amorphous Ni56Si37Cu7 by ML-r²SCAN (remark: a learned potential made the glass) => mass density 6.99 g/cc
glassy Ti–Bi–Ge–O (19.3 at.% Ti, 14.3 at.% Bi, 2.1 at.% Ge and 64.3 at.% O) by ML-r2SCAN+rVV10 (remark: a learned potential made the glass) => mass density 6.23 g/cc
melt-quenched amorphous CoMoBC (atomic ratio Co:Mo:B:C = 64:12:19:5) by ML-r²SCAN (remark: a learned potential made the glass) => mass density 8.54 g/cc
glassy Ta–Y–Ca–O–N (26.5 at.% Ta, 5.5 at.% Y, 2.4 at.% Ca, 42.6 at.% O and 22.9 at.% N) by ML-r2SCAN+rVV10 (remark: a learned potential made the glass) => mass density 7.92 g/cc
glassy Ti–Hf–O–N (28.1 at.% Ti, 10.4 at.% Hf, 30.8 at.% O and 30.8 at.% N) by ML-r2SCAN+rVV10 (remark: a learned potential made the glass) => mass density 5.92 g/cc
glassy P–W–O–N (14.7 at.% P, 14.7 at.% W, 49.4 at.% O and 21.2 at.% N) by ML-r2SCAN+rVV10 (remark: a learned potential made the glass) => mass density 5.21 g/cc
glassy Ti–Ge–Al–O (21.2 at.% Ti, 10.1 at.% Ge, 2.4 at.% Al and 66.3 at.% O) by ML-r2SCAN+rVV10 (remark: a learned potential made the glass) => mass density 3.91 g/cc
amorphous Hf83B13Ta4 oxide by ML-r2SCAN+rVV10 (remark: a learned potential made the glass) => mass density 8.74 g/cc